Values estimated by a neural network for materials that may not exist

Calculations on YTiAg (P4/nmm) with ML-r²SCAN yield a resistivity times mean free path along worst axis of 31.4 ×10⁻¹⁶ Ω m².
With ML-r²SCAN, we obtain for Rh4Au2Zn7 (C2/m) a resistivity times mean free path along worst axis of 23.0 ×10⁻¹⁶ Ω m².
Calculations on YSc3In8Ga3 (P4mm) with ML-r²SCAN yield a resistivity times mean free path along worst axis of 21.2 ×10⁻¹⁶ Ω m².
With ML-r²SCAN, we obtain for La2MnCu3 (R-3m) a resistivity times mean free path along worst axis of 22.9 ×10⁻¹⁶ Ω m².
Calculations on Sr2Al3ZnGa4 (P-4m2) with ML-r²SCAN yield a resistivity times mean free path along worst axis of 69 ×10⁻¹⁶ Ω m².
With ML-r2SCAN+rVV10, we obtain for Y18Cu2Bi4Pt3 (P1) a resistivity times mean free path along worst axis of 71 ×10⁻¹⁶ Ω m².
With ML-r²SCAN, we obtain for Sr2SnGe2 (Cmmm) a resistivity times mean free path along worst axis of 29.5 ×10⁻¹⁶ Ω m².
Calculations on HfZrMnIn3Pd9 (Imma) with ML-r²SCAN yield a resistivity times mean free path along worst axis of 31.7 ×10⁻¹⁶ Ω m².
With ML-r²SCAN, we obtain for MnFe14Zn (Cmmm) a resistivity times mean free path along worst axis of 12.8 ×10⁻¹⁶ Ω m².
With ML-r²SCAN, we obtain for Ir2In3 (Immm) a resistivity times mean free path along worst axis of 19.4 ×10⁻¹⁶ Ω m².
Calculations on Ti2PtAs2 (P63/mmc) with ML-r²SCAN yield a resistivity times mean free path along worst axis of 40.9 ×10⁻¹⁶ Ω m².
Calculations on Mg2CuIn3 (Cmcm) with ML-r²SCAN yield a resistivity times mean free path along worst axis of 15.7 ×10⁻¹⁶ Ω m².
Calculations on La3Mg6Al3Ga10Ag14 (Imm2) with ML-r²SCAN yield a resistivity times mean free path along worst axis of 27.9 ×10⁻¹⁶ Ω m².
Calculations on La2Pt3Nb (Cmmm) with ML-r²SCAN yield a resistivity times mean free path along worst axis of 26.6 ×10⁻¹⁶ Ω m².
With ML-r²SCAN, we obtain for Cr2RuRh9 (P4/mmm) a resistivity times mean free path along worst axis of 9.5 ×10⁻¹⁶ Ω m².
With ML-r²SCAN, we obtain for BaMg11Rh (C2/m) a resistivity times mean free path along worst axis of 21.8 ×10⁻¹⁶ Ω m².
Calculations on La4Mg2Zn3 (C2/m) with ML-r²SCAN yield a resistivity times mean free path along worst axis of 31.7 ×10⁻¹⁶ Ω m².
Calculations on Ba2La15Ga13Rh10 (I4/mcm) with ML-r²SCAN yield a resistivity times mean free path along worst axis of 48.4 ×10⁻¹⁶ Ω m².
With ML-r²SCAN, we obtain for HfTiMn2 (P4/mmm) a resistivity times mean free path along worst axis of 8.8 ×10⁻¹⁶ Ω m².
Calculations on MnRhGe (Ima2) with ML-r²SCAN yield a resistivity times mean free path along worst axis of 46.6 ×10⁻¹⁶ Ω m².
With ML-r2SCAN+rVV10, we obtain for Ca2Be3Sb2Pt6 (P2) a resistivity times mean free path along worst axis of 36.4 ×10⁻¹⁶ Ω m².
Calculations on Nb4Ir5Tc (P4/mmm) with ML-r²SCAN yield a resistivity times mean free path along worst axis of 11.0 ×10⁻¹⁶ Ω m².
With ML-r²SCAN, we obtain for Hf3Sn2B3 (P-6m2) a resistivity times mean free path along worst axis of 31.1 ×10⁻¹⁶ Ω m².
Calculations on NbP4Cr5 (P-6m2) with ML-r²SCAN yield a resistivity times mean free path along worst axis of 51 ×10⁻¹⁶ Ω m².
Calculations on Y5NiIn2 (Pbam) with ML-r²SCAN yield a resistivity times mean free path along worst axis of 44.9 ×10⁻¹⁶ Ω m².
Calculations on V3Ti6Cr2 (C2/m) with ML-r²SCAN yield a resistivity times mean free path along worst axis of 27.5 ×10⁻¹⁶ Ω m².
With ML-r2SCAN+rVV10, we obtain for NiTeSe3 (P-1) a resistivity times mean free path along worst axis of 77 ×10⁻¹⁶ Ω m².
Calculations on Sr3Ti4In7 (C2/m) with ML-r²SCAN yield a resistivity times mean free path along worst axis of 95 ×10⁻¹⁶ Ω m².
With ML-r2SCAN+rVV10, we obtain for Sr6ZnN (C2/m) a resistivity times mean free path along worst axis of 50.1 ×10⁻¹⁶ Ω m².
With ML-r²SCAN, we obtain for Ca6Pd2Si7 (C2/m) a resistivity times mean free path along worst axis of 119 ×10⁻¹⁶ Ω m².
Calculations on Sc2VPd9 (P4/mmm) with ML-r²SCAN yield a resistivity times mean free path along worst axis of 33.0 ×10⁻¹⁶ Ω m².
With ML-r²SCAN, we obtain for Ag6Ga2Al (P-62m) a resistivity times mean free path along worst axis of 14.8 ×10⁻¹⁶ Ω m².